Machine-learning estimates for real and hypothetical materials (not calculations)

With ML-r2SCAN meta-GGA, we obtain for Ga₂Li₂O₁₆TeW₃ (P1) an electronic permittivity by r2SCAN of 4.5.

Calculations on a native tellurium interstitial (Teᵢ) in Cu₃Te₃Y (R3̄) with ML-r2SCAN+rVV10 with HSE06 band edges (remark: further charges may be stable) yield a transition level above valence band (+1/0) of 0.1 eV.

With ML-r2SCAN meta-GGA, we obtain for a neutral indium vacancy defect (Vac_In) in Ca₃In₂O₆ (P1) (In-rich regime) a formation energy of 7.3 eV.

With ML-DFT (PBEsol), we obtain for the BOV₂(101) surface (Cmcm) a work function of 3.9 eV.

Calculations on amorphous indium-germanium-selenium (44 at.% In, 42 at.% Ge and 14 at.% Se) with ML-r2SCAN with HSE06's shift (remark: a learned potential made the glass; this method failed a lab check) yield an estimated Tauc gap of 0.3 eV.

With ML-r2SCAN meta-GGA, we obtain for Au₆C₁₄INZr₁₈ (P31m) an estimated band gap of 0.0 eV.

Calculations on the SrSnO₃/PbTi₀.₅Sn₀.₅O₃ heterojunction, coherently strained to (001)-oriented Ba₀.₅Sr₀.₅Sn₀.₂₅Ge₀.₇₅O₃ with an ML model of a dielectric-dependent hybrid+SOC (remark: this method failed a lab check) yield a hole barrier from the first layer into the second of -1.6 eV.

Calculations on Ni(001) on LaAlO3(11−20) (rhombohedral perovskite structure) with ML-r2SCAN+rVV10 with HSE06 band edges yield an electron barrier of 1.6 eV.

Calculations on the (20-23) surface of AlZrTc4 (P63mc) with ML-r2SCAN meta-GGA yield a work function of 4.2 eV.

Calculations on CoCrSi (Pnma) with ML-r2SCAN meta-GGA yield a shear modulus of 122 GPa.

Calculations on amorphous indium-germanium-selenium (6 at.% In, 5 at.% Ge and 89 at.% Se) with ML-r2SCAN+rVV10 (remark: a learned potential made the glass) yield a density of 4.4 g/cm³.

Calculations on the AlSb₀.₅As₀.₅/AlSb₀.₁₂₅As₀.₈₇₅ heterojunction, coherently strained to (001)-oriented InP with ML-HSE06+SOC (remark: this method failed a lab check) yield an electron barrier from the first layer into the second of -0.3 eV.

Calculations on amorphous silicon-sulfur (13 at.% Si and 87 at.% S) with an ML model of a learned potential yield a density of 1.8 g/cm³.

Calculations on the (110) surface of NOF3 (Pa-3) with ML-r2SCAN+rVV10 yield an ionization potential of 10.0 eV.

With ML-r2SCAN+U, we obtain for CsO₁₈P₆VZn (P1) an electron effective mass of 33 m_e.

Calculations on ZnRhF6 (R-3) with ML-r2SCAN meta-GGA (remark: without LO-TO splitting) yield a highest zone-center phonon of 608 cm-1.

Calculations on In0.25Ga0.75As0.1875Sb0.8125/AlAs0.8125Sb0.1875 on InP(110) with ML-HSE06+SOC (remark: this method failed a lab check) yield an electron barrier from the first layer into the second of 0.2 eV.

Calculations on a neutral titanium vacancy defect (Vac_Ti) in Cd₂Ce₃Cu₄O₂₄Ti₆ (P6₃mc) (Ti-rich regime) with ML-r2SCAN meta-GGA yield a formation energy of 12.8 eV.

Calculations on the (01-15) surface of Fe2Co2Ga (R-3m) with ML-RPBE yield an adsorption energy of CH3 by RPBE of 0.7 eV.

Calculations on cubic Na(100) on top of rhombohedral Bi₂Te₃(0001) with ML-r2SCAN+rVV10 with HSE06 band edges (remark: this method failed a lab check) yield an electron barrier of -0.9 eV.

With ML-DFT (PBEsol), we obtain for Au₂Cu₆Pd₁₅V (Fm3̄m) a resistivity at 300 K of 16 μΩ cm.

With ML-r2SCAN meta-GGA, we obtain for the GeLi₂STe₃Zn(021) surface (Cm) a surface energy of 0.3 J/m2.

With ML-r2SCAN+U, we obtain for Na8Y8Mo15WO48 (C2/c) an electron effective mass of 6 m_e.

With ML-r2SCAN+rVV10, we obtain for Br₂Cd₂Cl₄Mn₄Te₃ (P6₃/mmc) an estimated band gap of 1.2 eV.